Machine-learning estimates, not calculations

Pm-3m ErMg(110) on Ibam Ba2ZnSb2(011) by estimated r²SCAN+rVV10 (remark: this method failed a lab check: work of separation) => work of separation per unit area 1.3 J/m2
film of Ti8C5(01-15) [R-3m] on AlN(10-10) [P6_3mc] by estimated r²SCAN+rVV10 (remark: this method failed a lab check: work of separation) => work of separation per unit area 3.1 J/m2
film of Ru(0001) [P6_3/mmc] on Si(100) [Fd-3m] by estimated r²SCAN+rVV10 (remark: this method failed a lab check: work of separation) => work of separation per unit area 3.6 J/m2
film of NbSi2(0001) [P6_222] on Ho(10-11) [P6_3/mmc] by estimated r²SCAN+rVV10 => work of separation per unit area 3.1 J/m2
film of TiO(20-1) [C2/m] on GaSb(100) [F-43m] by estimated r²SCAN+rVV10 (remark: this method failed a lab check: work of separation) => work of separation per unit area 1.5 J/m2
P63/mmc ScTe(10-10) on Fm-3m Ca(111) by estimated r²SCAN+rVV10 => work of separation per unit area 0.9 J/m2
Pt3Sn(111) in contact with C-terminated ζ-Fe2N-structured W2C(110) by estimated r²SCAN+rVV10 (remark: this method has passed no lab check, and failed one on pairs that react) => interface separation energy 2.9 J/m2
P6/mmm YCu5(10-10) on P6/mmm NbB2(10-11) by estimated r²SCAN+rVV10 => work of separation per unit area 2.8 J/m2
CuAu(101) in contact with Ta-terminated aluminium diboride-structured TaB2(0001) by estimated r²SCAN+rVV10 (remark: this method has passed no lab check, and failed one on pairs that react) => interface separation energy 4 J/m2
film of ScSi(001) [Cmcm] on BaS3(001) [P-42_1m] by estimated r²SCAN+rVV10 (remark: this method failed a lab check: work of separation) => work of separation per unit area 2.3 J/m2
film of CoPt(001) [P4/mmm] on VIr3(111) [Pm-3m] by estimated r²SCAN+rVV10 => work of separation per unit area 5 J/m2
film of NaYS2(0001) [R-3m] on La2O3(01-11) [P-3m1] by estimated r²SCAN+rVV10 => work of separation per unit area 0.6 J/m2
P-3m1 Ni2In3(01-11) on P-6m2 WC(10-10) by estimated r²SCAN+rVV10 => work of separation per unit area 2.6 J/m2
film of NdTe(100) [Fm-3m] on Nb2B3(111) [Cmcm] by estimated r²SCAN+rVV10 => work of separation per unit area 1.9 J/m2
film of LaNi2(100) [Fd-3m] on TbMg(100) [Pm-3m] by estimated r²SCAN+rVV10 => work of separation per unit area 2.7 J/m2
film of MgB9N(0001) [R-3m] on Ta2O5(100) [C2/c] by estimated r²SCAN+rVV10 => work of separation per unit area 1.7 J/m2
P42/mnm MoO2(100) on P6/mmm YB2(11-20) by estimated r²SCAN+rVV10 => work of separation per unit area 2.1 J/m2
film of ZnGa2Se4(100) [I-4] on Cu2HgGeS4(001) [I-42m] by estimated r²SCAN+rVV10 => work of separation per unit area 0.3 J/m2
film of LaGa2(10-12) [P6/mmm] on TbZn(111) [Pm-3m] by estimated r²SCAN+rVV10 => work of separation per unit area 2.4 J/m2
P63/mmc Ta3AlC2(0001) on P42/nmc ZrO2(101) by estimated r²SCAN+rVV10 (remark: this method failed a lab check: work of separation) => work of separation per unit area 2.1 J/m2
film of KLaO2(10-14) [R-3m] on C(100) [Fd-3m] by estimated r²SCAN+rVV10 => work of separation per unit area 2.1 J/m2
film of Zr2InN(10-10) [P6_3/mmc] on W2C(010) [Pbcn] by estimated r²SCAN+rVV10 => work of separation per unit area 3 J/m2
Pm-3m AuZn(111) on I4/mmm ZrH2(101) by estimated r²SCAN+rVV10 => work of separation per unit area 2.1 J/m2
film of BaNb4O6(001) [P4/mmm] on Co(111) [Fm-3m] by estimated r²SCAN+rVV10 => work of separation per unit area 1.8 J/m2
P3221 SiO2(01-11) on P42/mnm MnF2(100) by estimated r²SCAN+rVV10 => work of separation per unit area 0.9 J/m2
I4/mmm Dy2O2Te(101) on Cmcm La3TaO7(001) by estimated r²SCAN+rVV10 => work of separation per unit area 1.5 J/m2
film of Pt(111) [Fm-3m] on LaCuOS(001) [P4/nmm] by estimated r²SCAN+rVV10 (remark: this method failed a lab check: work of separation) => work of separation per unit area 1.9 J/m2
film of MoSe2(0001) [P6_3/mmc] on Ar(111) [Fm-3m] by estimated r²SCAN+rVV10 => work of separation per unit area 0.1 J/m2
film of Ti2N(110) [P4_2/mnm] on Bi2Ir2O7(111) [Fd-3m] by estimated r²SCAN+rVV10 => work of separation per unit area 4.7 J/m2
V(110) in contact with C49-structured ZrSi2(001) by estimated r²SCAN+rVV10 (remark: this method has passed no lab check, and failed one on pairs that react) => interface separation energy 3.9 J/m2
Pm-3n Nb3Au(100) on Fd-3m LaRu2(110) by estimated r²SCAN+rVV10 => work of separation per unit area 4.3 J/m2
film of Ga2O3(100) [C2/m] on TiCoSb(100) [F-43m] by estimated r²SCAN+rVV10 => work of separation per unit area 1 J/m2